Surrogate-model predictions (not calculations):

Li2ZnGeS4 (I-4), (100) surface by ML-r2SCAN+rVV10 => surface formation energy 0.75 J/m²
ZrB2/H-terminated diamond(111) contact by ML-r²SCAN => specific interface energy γi 1.91 J/m²
orthorhombic Ru2W3O12 (#35) by ML-r²SCAN => E_f -1.84 eV/atom
F-43m ScNiSb(100)/I-42d CuInSe2(101) by ML-r2SCAN+rVV10 with HSE06 band edges => valence band offset ΔEv (positive if lower in CuInSe2) 0.74 eV
cubic YHg (#221) by ML-r²SCAN => resistivity ρ at 300 K 33.4 μΩ-cm
triclinic Al7Si16AsO48 (#1) by ML-HSE => predicted band gap Eg 5.19 eV
orthorhombic BaAl2S4 (barium aluminum sulfide) (#70) by ML-HSE => E_f -1.68 eV/atom
tetragonal MgBe2CdTe4 (#121) by ML-r2SCAN+rVV10 (remark: without LO-TO splitting) => top zone-centre optical mode 437 cm-1
β-Ga2O3/β-Ga1.75Al0.25O3 heterostructure, coherently strained to (001)-oriented β-Al0.5Ga1.5O3 by an ML model of a dielectric-dependent hybrid + SOC (remark: this method failed a lab check) => conduction band offset ΔEc (positive if lower in β-Ga2O3) 0.20 eV
triclinic GaFe2BiO6 (#1) by ML-r2SCAN+U and HSE06 => static k value 26.1
monoclinic V3In2Si4 (#5) by ML-r²SCAN => resistivity ρ at 300 K 72 μΩ-cm
orthorhombic Ba2Zr2O5(0 1 0) surface (#74) by ML-r²SCAN => workfunction 2.43 eV
monoclinic Y2Ti3O9 (#12) by ML-HSE => predicted band gap Eg 3.58 eV
hexagonal Ta3Be8B4W2(10-10) surface (#190) by ML-r²SCAN => surface formation energy 2.97 J/m²
amorphous SiO2/HfO2 gate stack with 50% Nd–50% Sr oxide dipole layer by ML-r²SCAN (remark: a learned potential made the glass; this method failed a lab check; the HfO2 is largely crystalline) => threshold-voltage change (ΔVTH) -0.931 V
ML α-In2Se3 (octahedral In down) supported on ZrTe2 by ML-r2SCAN+rVV10 => unrelaxed work of separation W_sep 0.28 J/m²